Estimates, from a fitted model

# ML-estimated low-frequency dielectric constant
CsCuVO₄: 8.7
Li₂Y₅As₃O₁₃ (P2₁/m): 12.6
GdYbO₃: 20.8
LiFePGa₂S₆: 9.9
K₂NaScO₃: 11.0
VTl₃O₄: 18.8
RbGdSe2S6: 9.9
Na2MnO2: 10.4
TaFe₂BiTe₆: 33.5
LaSiO3: 14.9
Mo₂Se₃O: 13.7
CeGaO3: 23.8
LiNbNiO₄: 14.5
Ca₃TiGe₂O₉: 44.4
SnBiO(AsO₄): 23.9
Li₂.₄₉₆Na₀.₆₂₄PO₄: 6.7